Properties predicted by machine learning

When monolayer PtS2 on Au(100) is calculated with ML-r2SCAN+rVV10 with HSE06 band edges (remark: this method failed a lab check), the Schottky barrier to the conduction band is 0.91 eV. When triclinic BiGeNb2O12ScY2 in P-1 is calculated with ML-hybrid DFT (HSE06), the predicted band gap is 3.00 eV. When orthorhombic In8Na2S11Sn3 in Pna2_1 is calculated with ML-r2SCAN0, the optical dielectric constant is 7.79. We ran ML-r2SCAN with HSE06 band edges on the ScRh/AlN(10-10) contact (remark: this method failed a lab check) and found that its Schottky barrier to the conduction band is 2.48 eV. When N at the Se position in tetragonal Ga2GeSe in I-42d is calculated with ML-r2SCAN+rVV10 with HSE06 band edges (remark: further charges may be stable), the (0/-) level relative to the valence band maximum is 0.01 eV. We ran ML-DFT (r2SCAN) on the hexagonal AlMo3O6(0001) surface in P6_3/m and found that its surface energy γ is 1.33 J m⁻². We ran ML-r2SCAN+rVV10 on monoclinic Cs3SiTe3 in C2/c and found that its me* is 0.74 m0. When the (10-11) surface of SrRh6As4 in P-6m2 is calculated with ML-DFT (r2SCAN), the work function φ is 3.57 eV. We ran ML-HSE06+SOC on the Mg0.8125Hg0.1875Te–Cd0.625Hg0.375Te heterointerface on a (001) CdTe substrate (remark: this method failed a lab check) and found that its CBO (Hg0.375Cd0.625Te − Hg0.1875Mg0.8125Te) is -0.89 eV. When In vacancy (V(In)) diffusion in monoclinic indium tungstate in C2/c (ion charge: 3, path: the easiest) is calculated with ML-r2SCAN on a learned potential's paths, the Em is 2.04 eV. When monoclinic La2S6ScTi in P2_1/c is calculated with ML-DFT (r2SCAN), the me* is 2.11 m0. We ran ML-PBEsol+SOC on tetragonal Ba2ScSi6Sn in I4mm and found that its resistivity ρ at 300 K is 32.0 μΩ·cm. When NiSi2(110)/Cu2GeSe3(010) is calculated with ML-r2SCAN+rVV10 with HSE06 band edges (remark: this method failed a lab check), the Schottky barrier to the conduction band is -0.04 eV. When triclinic Mg3N4SnSr in P-1 is calculated with ML-hybrid DFT (HSE06), the predicted band gap is 2.37 eV. We ran ML-r2SCAN+rVV10 on the cubic calcium telluride(110) surface in Fm-3m and found that its IP is 4.80 eV. We ran ML-DFT (r2SCAN) on tetragonal AsNa2RbS4 in I-42m and found that its r2SCAN electronic dielectric constant is 3.68.